Estimates, from a fitted model

For each compound: ML-estimated second-order elastic constant C44 [gigapascals]; ML-estimated Debye temperature Θ_D [kelvin]; ML-estimated bulk modulus K [GPa]; ML-estimated volume per atom [Å³ per atom]
Co0.26Ni3.74 130, 470, 191, 10.91
potassium hexabromotitanate(IV) 8.9, 150, 14.8, 31.2
Zr0.15La0.85B6.09 101, 750, 176, 10.04
Pd0.95Pt0.05 75, 270, 199, 14.86
KSn13 13.4, 170, 41.6, 28.6
Ca2.99Mg0.01Fe1.96Ga0.04Si3O12 82, 720, 156, 10.96
antimony(V) bromide [P63/mmc] 4.56, 110, 7.6, 36.9
NbHS3 16.8, 240, 25.9, 19.75
Ba2Ca2Sb2O 24.2, 230, 43.6, 30.0
TeGa4Al8 31.5, 320, 68, 19.25
V0.44Nb0.56 29.2, 300, 158, 16.30
CsHg3 7.1, 86, 16.8, 32.5
TbAl3 68, 390, 75, 19.54
CrCoCu [Fm-3m] 112, 440, 162, 11.79
Zn0.9Ni2.1TeO6 [R-3] 70, 480, 177, 10.44
Si4Hg13O15 15.9, 200, 60, 16.58
Zn3B2(GeO4)3 52, 500, 134, 10.51
Mn0.98Cu0.0092Mg0.0008Ca0.01CO3 42.8, 520, 111, 10.31
Cs3CeClO3 9.7, 180, 30.6, 26.6
TaNbV [Im-3m] 44.5, 270, 182, 16.85
vanadium digermanide 101, 490, 135, 14.89
Sr(HO)2 12.0, 340, 31.8, 11.96
Cu0.94Au0.06 74, 320, 147, 12.08
Zr5S3 71, 350, 130, 18.93